Output of a DFT surrogate (not calculations):

According to ML-r2SCAN, the Mo/AlGaN2(0001) interface has an interfacial energy of 1.71 J m⁻².

At the ML-r2SCAN level, YGa2 on β-Ga2O3(-201) shows an interfacial energy of -1.40 J m⁻².

According to ML-r2SCAN, TiSb2 on O-terminated diamond(110) has an interfacial energy of -2.91 J m⁻².

According to ML-r2SCAN, the Be/β-Ga2O3(-201) interface has an interfacial energy of -3.80 J m⁻².

At the ML-r2SCAN level, Y on diamond(001) shows an interfacial energy of 2.02 J m⁻².

According to ML-r2SCAN, IrSi on GaAs(110) has an interfacial energy of 1.35 J m⁻².

According to ML-r2SCAN, the TiS/AlGaN2(10-10) interface has an interfacial energy of 0.57 J m⁻².

At the ML-r2SCAN level, the Hf3Rh5/N-terminated diamond(001) interface shows an interfacial energy of 2.85 J m⁻².

According to ML-r2SCAN, the ScCo/F-terminated diamond(111) interface has an interfacial energy of -5.09 J m⁻².

At the ML-r2SCAN level, LaGa2 on H-terminated diamond(001) shows an interfacial energy of 1.24 J m⁻².

At the ML-r2SCAN level, ErZn12 on BeTe(001) shows an interfacial energy of 0.50 J m⁻².

At the ML-r2SCAN level, Ti2Cu3 on Si(110) shows an interfacial energy of -0.25 J m⁻².

According to ML-r2SCAN, ErAu on ZnSe(001) has an interfacial energy of -0.89 J m⁻².

At the ML-r2SCAN level, the LaPt5/Si(001) interface, with Al segregated at the interface shows an interfacial energy of -0.73 J m⁻².

At the ML-r2SCAN level, the TiFe2/Ge(001) interface shows an interfacial energy of 1.80 J m⁻².

According to ML-r2SCAN, the Er/SiGe(110) interface has an interfacial energy of -2.47 J m⁻².